InNi₆Ta [P4/mmm]; ML-DFT-r2SCAN; resistivity at 300 K: 21.2 μΩ cm
amorphous Si15Sb78S7; ML-r²SCAN+D3 (remark: a learned potential made the glass); formation energy: 0.02 eV/atom
Ba3SrB24 [P4/mmm]; ML-DFT-r2SCAN; bulk modulus: 145 GPa
monolayer phosphorene on Ru(0001); ML-r²SCAN+rVV10; unrelaxed work of separation: 3.80 J/m²
ZnNb₄Ca₃O₁₄ [P1̄]; ML-GW (G0W0 from HSE06); predicted band gap: 5.36 eV
MoCa₃Br₃ [I4₁/amd]; ML-DFT-HSE06; predicted band gap: 0.06 eV
(101̄1) AlBaC surface [R3̄m]; ML-DFT-r2SCAN; work function: 2.37 eV
amorphous Mg55Al34Si11 oxide; an ML model of a learned potential; density: 2.84 g/cm³
VSi₂–AlGaAs₂(110) interface; ML-DFT-r2SCAN; interface energy: 1.68 J/m²
amorphous Si33Te43S24; ML-r²SCAN+D3 (remark: a learned potential made the glass); predicted gap without tail states: 1.70 eV
amorphous Si68La22Y10 oxide; an ML model of a learned potential; density: 3.49 g/cm³
P63/mmc Ru(0001) on R-3m CuInO2(11-20); ML-r²SCAN+rVV10 with HSE06 band edges (remark: this method failed a lab check); electron barrier: 0.35 eV
Co₅Sc₆Se₁₃ [I4̄2d]; ML-r²SCAN, quasi-harmonic to first order; mean linear thermal expansion at 300 K by r2SCAN: 8.6 10⁻⁶/K
CrB₄(100) [Pnnm] contact to MgAl₂C₂(0001) [P3̄m1]; ML-r²SCAN+rVV10 with HSE06 band edges (remark: this method failed a lab check); electron barrier: 1.46 eV
(0001) Bi₂Mg₂Te₅ surface [P3̄m1]; ML-DFT-r2SCAN; ionization potential: 5.53 eV
ErAs–ZnSe(110) interface; ML-DFT-r2SCAN; interface energy: -0.29 J/m²
Mg₂₂Li₂N₇F₂₅ [Pmm2]; ML-r²SCAN+rVV10; predicted band gap: 3.53 eV
Zr₁₆HfBi₁₅O₄₈ [I4̄]; ML-DFT-r2SCAN; predicted band gap: 0.00 eV
interface between AlO₁.₂₉N₀.₁₄ and Ge; ML-r²SCAN with hybrid band edges (remark: a learned potential made the glass; this method failed a lab check); electron barrier: 2.56 eV
Zn₅Ge₂Au₃C₂N₃O₅ [P2₁]; ML-DFT-r2SCAN; shear modulus: 32.9 GPa
Sr-ended SrSnO₃(010) (orthorhombic perovskite structure) covered by TiAl(101); ML-r²SCAN+rVV10 with HSE06 band edges; electron barrier: -0.21 eV
amorphous silicon germanium boron oxide (Si₀.₅₄Ge₀.₂₄B₀.₂₂O₁.₈₉); ML-r²SCAN with HSE06's shift (remark: a learned potential made the glass; this method failed a lab check); predicted Tauc gap: 6.21 eV
Sc₂ZnO₄ spinel, promethium incorporated on the zinc sublattice; ML-r²SCAN with HSE06 band edges (remark: further charges may be stable; 4f levels left out); transition level above valence band (+1/0): 4.85 eV
(201̄) Ti₂ScNa₃Se₆ surface [C2/m]; ML-DFT-r2SCAN; surface energy: 0.42 J/m2
(1̄11) ZnYbCl₅ surface [P1̄]; ML-DFT-r2SCAN; ionization potential: 7.83 eV
B3 MgS, bromine incorporated on the sulfur sublattice; ML-DD-RSH-CAM (remark: further charges may be stable); transition level above valence band (+1/0): 5.18 eV
Fe₁₂CuO₁₉ [P6₃/mmc]; ML-r²SCAN+U; electron effective mass: 3.7 m_e
C₂₆H₃₀Cu₂N₄O₁₀ [P1̄]; ML-r²SCAN+rVV10; predicted band gap: 1.73 eV
BiFe₄Sc₃ [Im3̄m]; ML-r²SCAN+rVV10; shear modulus: 40.8 GPa
Zr₅Ge₃–β-Ga₂O₃(001) interface; ML-r²SCAN with HSE06 band edges (remark: this method failed a lab check); electron barrier: -0.03 eV
two-layer AcAgP₂Se₆ slab; ML-r²SCAN+rVV10 (remark: this method failed a lab check); work of separation: 0.264 J/m²
Zr₃O(0001) [R3̄c] contact to AlInN₂(010) [Pmc2₁] [wurtzite (10-10)]; ML-r²SCAN+rVV10 with HSE06 band edges (remark: this method failed a lab check); electron barrier: 0.48 eV